Approximate values from a learned model for materials that may not exist.

ML-r²SCAN predicts that the (111) surface of Li2Y3CoC3 [P42/mmc] has a surface formation energy of 1.22 J/m².

ML-r2SCAN+rVV10 with HSE06 band edges gives the lutetium nitride (100) [Fm-3m]/indium monoselenide (0001) [P6$_{3}$/mmc] heterojunction, fit 2 a barrier height for holes going from the film to the substrate of 1.19 eV.

ML-r2SCAN+rVV10 predicts that Si$_{0.52}$Hf$_{0.25}$Sr$_{0.23}$O$_{0.848}$N$_{0.614}$ glass (remark: a learned potential made the glass) has an elastic modulus of 108 GPa.

ML-r²SCAN predicts that VIn$_{3}$ [#136] has an E$_{f}$ of -0.03 eV/atom.

ML-r²SCAN predicts that glassy Ni$_{91}$B$_{4}$P$_{5}$ (remark: a learned potential made the glass; the modulus is about 15% above a fully relaxed glass's) has an elastic modulus of 124 GPa.

ML-r²SCAN predicts that VGa$_{2}$Cu$_{2}$B$_{5}$ [#6] has an E$_{f}$ of -0.17 eV/atom.

ML-r2SCAN with HSE06 band edges gives an O self-interstitial in La$_{3}$AlO$_{6}$ [#148] (in the growth that favours it most) (remark: further charges may be stable) an E$_{form}$ (E$_{F}$ at midgap) of -0.05 eV.

ML-r2SCAN with HSE06 band edges predicts that Gd at the Ba position in BaMg$_{5}$As$_{4}$ [#164] (remark: further charges may be stable; 4f levels left out) has an ε(+1/0) − E$_{v}$ of 1.37 eV.

ML-GGA-PBEsol gives SrCu$_{8}$P$_{4}$ [#87] an intrinsic resistivity at 300 K of 29.7 μΩ cm.

ML-r2SCAN with HSE06 band edges predicts that a missing Ba atom in LiBaScS$_{3}$ [#63] (remark: further charges may be stable) has an ε(0/-1) − E$_{v}$ of 0.37 eV.

ML-r2SCAN+rVV10 predicts that a (0001)-oriented Ge$_{9}$S surface [#152] has a VBM depth below vacuum of 5.08 eV.

ML-r2SCAN+rVV10 with HSE06 band edges predicts that the tantalum(110)/rhombohedral perovskite-structured lanthanum aluminate (10−10) interface has an electron barrier height of 1.38 eV.

ML-r²SCAN gives the (101) surface of Ge7PtGa16Te16Se16 [P2] a surface formation energy of 0.30 J/m².

ML-r²SCAN predicts that a neutral O vacancy in Cu6NbO8 [I422] (O-rich) has a ΔE$_{f}$ of 2.14 eV.

ML-r2SCAN+rVV10 predicts that a (011)-oriented MgTi$_{4}$N$_{5}$ surface [#71] has a vacuum work function of 3.09 eV.

ML-r2SCAN+U and HSE06 predicts that Ca$_{2}$CsMnO$_{6}$ [#14] has a high-frequency relative permittivity of 4.87.

ML-r²SCAN gives Ca$_{2}$Co$_{2}$ZnGa$_{3}$ [#8] a plasma frequency ω$_{p}$ of 3.03 eV.

ML-HSE gives Na3ScBr6 [P-31c] an estimated band gap of 4.75 eV.

ML-r²SCAN predicts that a (001)-oriented MoRu$_{3}$Sc$_{2}$ surface [#31] has a surface formation energy of 2.15 J/m².

ML-r2SCAN+rVV10 gives a (112)-oriented ordered Mg$_{0.5}$Cd$_{0.5}$Se surface [#115] (from the bulk band edges) a VBM depth below vacuum of 6.30 eV.

ML-r2SCAN with HSE06's shift gives amorphous Zr36Ta32Ag32 oxynitride with 30% N (remark: a learned potential made the glass; this method failed a lab check) an estimated E$_{g}$ (Tauc) of 3.09 eV.

ML-r²SCAN predicts that amorphous Hf55B25Si20 oxynitride with 50% N (remark: a learned potential made the glass) has a zero-frequency dielectric constant of 15.6.

ML-HSE06 + spin-orbit coupling predicts that the In$_{0.1875}$Al$_{0.8125}$As$_{0.375}$Sb$_{0.625}$/aluminum antimonide interface, strained to GaSb (001) (remark: this method failed a lab check) has a barrier height for holes going from the first layer to the second layer of -0.10 eV.

ML-r2SCAN+rVV10 gives ordered NaSn$_{0.5}$Ge$_{0.5}$P [#26] a m$_{h}$* of 0.62 m₀.